According to ML-r2SCAN with HSE06 band edges, oxygen on the nitrogen site (O_N) in ordered In0.75Al0.25N (space group Pm) (remark: further charges may be stable) has a (+1/0) CTL above the VBM of 1.46 eV.
At the ML-HSE06 level, the gallium self-interstitial (Ga_i) in Ga2Ca3As4 (space group C2/c) (remark: further charges may be stable) shows a (+1/0) CTL above the VBM of 0.97 eV.
At the ML-HSE06 level, zirconium on the yttrium site (Zr_Y) in CuYTe2 (space group P3m1) (remark: further charges may be stable) shows a (+1/0) CTL above the VBM of 0.67 eV.
According to ML-r2SCAN with HSE06 band edges, silicon on the aluminum site (Si_Al) in Al2SrTe4 (space group Fddd) (remark: further charges may be stable) has a (+1/0) CTL above the VBM of 1.75 eV.
At the ML-HSE06 level, chlorine on the sulfur site (Cl_S) in TiP2S8 (space group P-4n2) (remark: further charges may be stable) shows a (+1/0) CTL above the VBM of 0.91 eV.
According to ML-r2SCAN with HSE06 band edges, magnesium on the aluminum site (Mg_Al) in aluminum orthovanadate (space group I-4) (remark: further charges may be stable) has a (+1/0) CTL above the VBM of 0.66 eV.
According to ML-HSE06, bromine on the selenium site (Br_Se) in ZrInCuSe3 (space group Cmcm) (remark: further charges may be stable) has a (+1/0) CTL above the VBM of 0.75 eV.
According to ML-r2SCAN with HSE06 band edges, silicon on the gallium site (Si_Ga) in monocalcium gallate (space group P21/c) (remark: further charges may be stable) has a (+1/0) CTL above the VBM of 4.91 eV.